Estimates for ideal, clean interfaces

According to ML-predicted r²SCAN+rVV10, orthorhombic Ag₃Sn(021) deposited on hexagonal AlN(101̄0) (remark: this method failed a lab check: work of separation) has a work of separation of 1.67 J/m². At the ML-predicted r²SCAN+rVV10 level, hexagonal NbB₂(0001) deposited on CsCl-type NdZn(100) shows a work of separation of 3.7 J/m². According to ML-predicted r²SCAN+rVV10, P63/mmc VP(10-10) on Fm-3m YH2(110) has a work of separation of 1.76 J/m². According to ML-predicted r²SCAN+rVV10, Pm-3m ZrIr3(100) on Fd-3m YNi2(100) has a work of separation of 4.37 J/m². According to ML-predicted r²SCAN+rVV10, trigonal TiS₂(0001) deposited on cubic SrF₂(111) has a work of separation of 0.28 J/m². At the ML-predicted r²SCAN+rVV10 level, hexagonal Sc₅Si₃(0001) deposited on hexagonal MgB₂(0001) shows a work of separation of 4.34 J/m². According to ML-predicted r²SCAN+rVV10, monoclinic InTaO₄(110) deposited on orthorhombic GdAlO₃(100) has a work of separation of 2.49 J/m². According to ML-predicted r²SCAN+rVV10, P63/mmc PtSb(10-11) on C2/m Y2Si2O7(110) (remark: this method failed a lab check: work of separation) has a work of separation of 0.81 J/m². At the ML-predicted r²SCAN+rVV10 level, α-Pt₂Si(101) deposited on monoclinic Hf₂Te(001) shows a work of separation of 1.99 J/m². According to ML-predicted r²SCAN+rVV10, Cmc21 Bi2GeO5(110) on Pnnm RuP2(010) has a work of separation of 1.44 J/m². At the ML-predicted r²SCAN+rVV10 level, cubic Fe₄N(111) deposited on tetragonal Ir₃Si(101) shows a work of separation of 5.34 J/m². At the ML-predicted r²SCAN+rVV10 level, a Co(0001)/matlockite-structured BiOCl(001) stack (remark: this method failed a lab check: a work of adhesion's change between two substrates) shows a work of separation of 0.47 J/m². According to ML-predicted r²SCAN+rVV10, cubic Yb(110) deposited on SiC(110) [F4̄3m] (remark: this method failed a lab check: work of separation) has a work of separation of 2.05 J/m². According to ML-predicted r²SCAN+rVV10, α-Li₃N(112̄0) deposited on lorándite TlAsS₂(001) has a work of separation of 1.25 J/m². At the ML-predicted r²SCAN+rVV10 level, I4/mmm Ba4Sb2O(001) on Fm-3m MgSe(100) shows a work of separation of 0.54 J/m². According to ML-predicted r²SCAN+rVV10, an Y(0001)/δ-MoN-structured MoN(101̄1) stack (remark: this method has passed no lab check, and failed one on pairs that react) has a work of separation of 3.55 J/m². According to ML-predicted r²SCAN+rVV10, Pm-3m ZrRu(111) on Pbam Ru5Si3(010) has a work of separation of 4.85 J/m². At the ML-predicted r²SCAN+rVV10 level, P3121 Te(10-10) on I-42d CuBSe2(110) shows a work of separation of 0.32 J/m². At the ML-predicted r²SCAN+rVV10 level, α-Al(100) deposited on hexagonal Mg(0001) shows a work of separation of 1.61 J/m². At the ML-predicted r²SCAN+rVV10 level, P3121 IrGe4(10-10) on P-6m2 NbN(10-11) shows a work of separation of 3.29 J/m². According to ML-predicted r²SCAN+rVV10, P-31c Ti3O(0001) on Cmce P(010) (remark: this method failed a lab check: work of separation) has a work of separation of 3.33 J/m². At the ML-predicted r²SCAN+rVV10 level, Fm-3m LaN(100) on Cmcm Ta3N5(110) shows a work of separation of 1.44 J/m². At the ML-predicted r²SCAN+rVV10 level, MAX-phase Ti₂GaN(101̄0) deposited on α2-Ti₃Al(101̄0) shows a work of separation of 2.93 J/m². At the ML-predicted r²SCAN+rVV10 level, tetragonal BaTiO₃(110) deposited on cubic InP(110) shows a work of separation of 1.17 J/m². According to ML-predicted r²SCAN+rVV10, Fm-3m SrS(100) on I-4 ZnIn2Te4(100) has a work of separation of 0.31 J/m². At the ML-predicted r²SCAN+rVV10 level, L21 Co₂FeAl(111) deposited on cubic Rb₂PtCl₆(111) (remark: this method failed a lab check: work of separation) shows a work of separation of 1.21 J/m². According to ML-predicted r²SCAN+rVV10, Cmcm CaSO4(001) on P-3m1 HfS2(0001) has a work of separation of 0.23 J/m². According to ML-predicted r²SCAN+rVV10, monoclinic TaTe₂(201̄) deposited on 413 MAX phase AlTi₄N₃(0001) has a work of separation of 2.09 J/m². According to ML-predicted r²SCAN+rVV10, monoclinic MgV₂O₆(001) deposited on monoclinic Y₂GeO₅(201̄) has a work of separation of 1.12 J/m². According to ML-predicted r²SCAN+rVV10, I41/amd YSi2(103) on C2/m CuAl(10-1) has a work of separation of 2.15 J/m². According to ML-predicted r²SCAN+rVV10, fcc Co(110) deposited on orthorhombic FeAl₃Si₂(110) has a work of separation of 3.91 J/m². According to ML-predicted r²SCAN+rVV10, Fm-3m Cu(111) on P42/mnm SnO2(110) (remark: this method failed a lab check: work of separation) has a work of separation of 1.71 J/m².